# Approximate values from a learned model for materials that may not exist

1. BaGeMoO6 in P21: ML-r2SCAN (remark: without LO-TO splitting) top zone-centre optical mode 901 cm⁻¹
2. In0.3125Ga0.6875As/Ge on GaAs(001): ML-HSE06 + spin-orbit coupling (remark: this method failed a lab check) conduction band step from the first layer to the second layer 0.3 eV